Estimates for ideal, clean interfaces

I4<sub>1</sub>/a CaMoO<sub>4</sub>(001)/R-3c PrAlO<sub>3</sub>(01-12) stack
functional: ML-r2SCAN+rVV10
work of separation: 1.5 J/m²

Fm-3m YP(100)/I4/mmm Mn<sub>2</sub>Au(001) stack
functional: ML-r2SCAN+rVV10
work of separation: 1.86 J/m²